Estimated by a model fitted to DFT

We ran ML-estimated HSE06 on a vanadium interstitial next to a Ni interstitial in baddeleyite-type HfO₂ and found that its binding energy of the complex ((Niᵢ–vanadiumᵢ) (q = -3) from Niᵢ (q = -2) + vanadiumᵢ (q = -1), isolated defects minus complex) is 0.51 eV.